# ML estimates

At the ML-DFT (r2SCAN) level, BaAg₂PdSeS₃ [P1] shows an average acoustic velocity of 1.84 km s⁻¹.
According to ML-r2SCAN+rVV10 with HSE06 band edges, P6₃/mmc YCuO₂ (101̄0) grown on R3̄m Sr₂NI (0001) has a ΔEc (YCuO₂ relative to Sr₂NI) of 1.48 eV.
At the ML-DFT (r2SCAN) level, Mg₁₂Bi [I4/mmm] shows an E_coh of 1.77 eV per atom.
According to ML-DFT (r2SCAN), ordered Ti₀.₅Hf₀.₅Al [Amm2] has a total DOS at the Fermi energy calculated with SOC of 0.621 per eV per atom.
At the ML-r2SCAN+U level, Y₈MgTi₆CuO₂₄ [P1̄] shows a density-of-states mass of conduction electrons of 5.7 m₀.
At the ML-DFT (r2SCAN) level, Y₂Si₄Pt₅Rh₂ [Cm] shows a Pugh's ratio B/G of 2.76.
According to ML-DFT (r2SCAN), Ca₂LaCu₂Ag₄Sb₂ [P3̄m1] has a wavelength of the reflectance dip of 480 nm.
According to ML-DFT (r2SCAN), Al₂Mg₂CuGa₂Ge [P4̄m2] has a visible light transmittance of a 10 nm film of 12.3 %.
According to ML-DFT (r2SCAN), Ni₆Y₂B [P4/mmm] has an absolute DOS spin polarization at EF of 9.6 %.
According to ML-r2SCAN shifted to the HSE06 gap, K₂Zn₂Sn₂P₂O₁₁ [P6₃mc] has a double refraction at long wavelengths of 0.0150.
At the ML-DFT (r2SCAN) level, CaTi₂CdSi₄O₁₄ [P1̄] (temperature: 300 K) shows a heat-capacity-weighted phonon–phonon linewidth in per cent of frequency of 2.53.
According to ML-DFT (r2SCAN), MgNiIn₃ [P2₁/m] has a Ranganathan–Ostoja-Starzewski anisotropy index of 0.78.
At the ML-DFT (r2SCAN) level, Mg₄Zn₁₁Cu₄Sn [Ibam] shows a localized surface plasmon resonance quality factor −ε1/ε2 at 633 nm of 1.08.
At the ML-r2SCAN and r2SCAN+rVV10 level, Tl₂Hg₃S₄ [C2/c] shows a birefringence of 0.210.
At the ML-r2SCAN+rVV10 shifted to the HSE06 gap level, C₁₈H₁₆N₂O₂Zn₂ [C2/m] shows a double refraction at long wavelengths of 0.33.
According to ML-DFT (r2SCAN), Zr₃Ni₄Hg₃Pd₂Rh₆Au₆ [P1] has an absolute DOS spin polarization at EF of 9.0 %.